Surrogate-model predictions

P6<sub>3</sub>22 BaAl<sub>2</sub>O<sub>4</sub>(0001) deposited on P-3c1 Mg<sub>4</sub>Nb<sub>2</sub>O<sub>9</sub>(0001) was studied in estimated r2SCAN+rVV10, where its work of separation equals 2.96 J m⁻².
P4<sub>2</sub>/mnm TaO<sub>2</sub>(100) deposited on Fm-3m Al(110) was studied in estimated r2SCAN+rVV10, where its work of separation equals 1.64 J m⁻².
Cmmm Ta<sub>5</sub>B<sub>6</sub>(010) deposited on Im-3m Ta(100) was studied in estimated r2SCAN+rVV10, where its work of separation equals 5.94 J m⁻².
Within estimated r2SCAN+rVV10, I4<sub>1</sub>/a BaMoO<sub>4</sub>(112) deposited on I-42m Cu<sub>2</sub>HgGeS<sub>4</sub>(001) is found to have a work of separation of 0.48 J m⁻².
P6<sub>3</sub>/mmc Tm(0001) deposited on P6<sub>3</sub>/mmc Ru(0001) was studied in estimated r2SCAN+rVV10, where its work of separation equals 4.36 J m⁻².
Within estimated r2SCAN+rVV10, Fm-3m Ir(100) on Cmcm InPO4(001) (remark: this method failed a lab check: work of separation) is found to have a work of separation of 1.58 J m⁻².
Pmc21 AlInN2(010) [wurtzite (10-10)] on F-43m SiC(110) was studied in estimated r2SCAN+rVV10, where its work of separation equals 2.41 J m⁻².
Within estimated r2SCAN+rVV10, P6/mmm YCu<sub>5</sub>(10-10) deposited on I4/mmm Pa(110) is found to have a work of separation of 3.25 J m⁻².
P4/mmm TiAl(110) on P63mc ZnS(10-10) [4H polytype] was studied in estimated r2SCAN+rVV10 (remark: this method failed a lab check: work of separation), where its work of separation equals 1.43 J m⁻².
Within estimated r2SCAN+rVV10, I4/mmm Pa(101) deposited on P4/mmm Ba<sub>2</sub>Nb<sub>5</sub>O<sub>9</sub>(001) is found to have a work of separation of 2.71 J m⁻².
Cmcm ScSi(010) deposited on Cmcm BaPd(111) was studied in estimated r2SCAN+rVV10, where its work of separation equals 1.53 J m⁻².
Within estimated r2SCAN+rVV10, R-3 MgTiO<sub>3</sub>(01-12) deposited on P2<sub>1</sub>/m ZrS<sub>3</sub>(001) is found to have a work of separation of 0.39 J m⁻².
Ca(001) on CaSnO3(001) (orthorhombic perovskite structure) was studied in estimated r2SCAN+rVV10 (remark: this method failed a lab check: a work of adhesion's change between two substrates), where its work of separation equals 3.13 J m⁻².
Within estimated r2SCAN+rVV10, I4/m Zr5Te4(100) on Pm-3m ScPd3(110) is found to have a work of separation of 1.99 J m⁻².
Within estimated r2SCAN+rVV10, Fm-3m Cs2SnCl6(111) on P42/mnm GeO2(100) is found to have a work of separation of 0.24 J m⁻².
P-3m1 PtSe<sub>2</sub>(0001) deposited on R-3 CaSnO<sub>3</sub>(0001) was studied in estimated r2SCAN+rVV10 (remark: this method failed a lab check: work of separation), where its work of separation equals 0.43 J m⁻².
I-42m Cu2ZnGeS4(110) on P-3m1 BaMg2As2(0001) was studied in estimated r2SCAN+rVV10, where its work of separation equals 0.79 J m⁻².
Fm-3m HfN(100) deposited on C2/m Ni<sub>3</sub>Sn<sub>4</sub>(20-1) was studied in estimated r2SCAN+rVV10, where its work of separation equals 1.99 J m⁻².
P6<sub>3</sub>mc CdBr<sub>2</sub>(0001) [4H polytype] deposited on Fm-3m RbI(100) was studied in estimated r2SCAN+rVV10, where its work of separation equals 0.16 J m⁻².
Rh(111) on BeO(11−20) (wurtzite structure) was studied in estimated r2SCAN+rVV10 (remark: this method failed a lab check: a work of adhesion's change between two substrates), where its work of separation equals 1.05 J m⁻².
P6<sub>3</sub>/mmc C(0001) deposited on Fddd TiGe<sub>2</sub>(001) was studied in estimated r2SCAN+rVV10, where its work of separation equals 0.5 J m⁻².
Within estimated r2SCAN+rVV10, P-62m Yb3Si5(10-11) on R-3m SmSI(0001) (remark: this method failed a lab check: work of separation) is found to have a work of separation of 0.67 J m⁻².
P4<sub>2</sub>/mnm TaO<sub>2</sub>(101) deposited on R-3m B<sub>13</sub>C<sub>2</sub>(01-12) was studied in estimated r2SCAN+rVV10, where its work of separation equals 3.56 J m⁻².
Within estimated r2SCAN+rVV10, I-43d Y<sub>2</sub>C<sub>3</sub>(110) deposited on P2<sub>1</sub>/c Pb<sub>2</sub>O<sub>3</sub>(10-1) (remark: this method failed a lab check: work of separation) is found to have a work of separation of 4.53 J m⁻².